Machine-learning estimates, not calculations

When PrMg(100) (Pm-3m)/Co2Si(100) (Pnma) is calculated with estimated r2SCAN+rVV10, the work of separation per unit area is 3.9 J/m2.
We ran estimated r2SCAN+rVV10 on Au(100) (Fm-3m)/AlSb(100) (F-43m) (remark: this method failed a lab check: work of separation) and found that its work of separation per unit area is 1.9 J/m2.
We ran estimated r2SCAN+rVV10 on WSi2(001) (I4/mmm)/HfO2(11-1) (P21/c) (remark: this method failed a lab check: work of separation) and found that its work of separation per unit area is 1.8 J/m2.
We ran estimated r2SCAN+rVV10 on R-3m Sb(01-15) on I41/amd Mo2N(001) and found that its work of separation per unit area is 1.9 J/m2.
When MgAg(111) (Pm-3m)/PrH2(111) (Fm-3m) is calculated with estimated r2SCAN+rVV10, the work of separation per unit area is 1.3 J/m2.
We ran estimated r2SCAN+rVV10 on CaZrO3(010) (Pnma)/BaTiO3(010) (Amm2) and found that its work of separation per unit area is 1.4 J/m2.
When LaRu2(100) (Fd-3m)/ScB12(110) (Fm-3m) is calculated with estimated r2SCAN+rVV10, the work of separation per unit area is 3.9 J/m2.
When Co2FeAl(111) (Fm-3m)/ZrSiO4(100) (I41/amd) is calculated with estimated r2SCAN+rVV10 (remark: this method failed a lab check: work of separation), the work of separation per unit area is 1.3 J/m2.